Approximate values from a learned model for materials that may not exist:

Crystal, Theory, Remark, Result
Zr2Si on 3C-SiC(001), ML-r²SCAN with HSE06 band edges, this method failed a lab check, E_c − E_F at the interface 0.46 eV
"a-HfO₂–crystalline ZnMoN₂ interface, interfacial oxygen 7 nm⁻²", ML-r2SCAN meta-GGA, a learned potential made the glass, unrelaxed W_ad 3.68 J/m^2
c-BN (110) contacted by HfPt₃, ML-r²SCAN with HSE06 band edges, this method failed a lab check, E_c − E_F at the interface 2.94 eV
monolayer PtSe2 on Sn(101), ML-r²SCAN+rVV10, -, work per unit area to rigidly separate the interface 0.48 J/m^2